Formula & Space group & Theory & Ionization potential [eV] \\
\hline
Ba1 Rb2 Se4 Sn1(110) slab & #121 & ML-DFT (r2SCAN) & 3.77 \\